Estimates for ideal, clean interfaces

Cu(001) on top of TaSi₂(112̄1) / ML-predicted r2SCAN+rVV10 (remark: this method has passed no lab check, and failed one on pairs that react) / W_sep 3.18 J m⁻²
tetragonal LaOCl(001) on a tetragonal CdSiAs₂(110) substrate / ML-predicted r2SCAN+rVV10 / W_sep 0.31 J m⁻²
L12 VRh₃(100) on an orthorhombic perovskite YScO₃(100) substrate / ML-predicted r2SCAN+rVV10 (remark: this method failed a lab check: work of separation) / W_sep 2.23 J m⁻²
hexagonal Ti(0001) on a tetragonal Nb₃Si(100) substrate / ML-predicted r2SCAN+rVV10 / W_sep 4.44 J m⁻²